| Crystal | Symmetry | Theory | Elastic modulus (E) [GPa] |
|---|---|---|---|
| LiYCuAl | F-43m | ML-r2SCAN | 104 |
| orthorhombic CrB2C3 | #36 | ML-r2SCAN | 460 |
| orthorhombic Rb2PbCr2O8 | #31 | ML-r2SCAN | 37.8 |
| cubic Bi2Ge3O9 | #197 | ML-r²SCAN+U | 89 |
| monoclinic Mg3Zn8 | #12 | ML-r2SCAN | 66 |
| monoclinic ordered Rb2.5Li0.5Sb | #14 | ML-r2SCAN | 14.4 |
| Mg2GaAgMo2Se9 | P-4 | ML-r2SCAN | 25.2 |
| hexagonal LuMoO4Br | #176 | ML-r2SCAN | 71 |
| monoclinic SnSi2O6 | #5 | ML-r2SCAN | 55 |
| Ba2AuBi3 | Pmm2 | ML-r²SCAN+rVV10 | 25.9 |
| triclinic K12Al33Si11 | #1 | ML-r2SCAN | 62 |
| triclinic KNa4NbO5 | #2 | ML-r2SCAN | 76 |
| Sr4Al7SnIr4 | Cmcm | ML-r2SCAN | 97 |
| Ba2Y2Sb | R-3m | ML-r2SCAN | 24.2 |
| cubic La3GeCl3 | #214 | ML-r²SCAN+rVV10 | 57 |
| orthorhombic SmIrSi2 | #63 | ML-r2SCAN | 134 |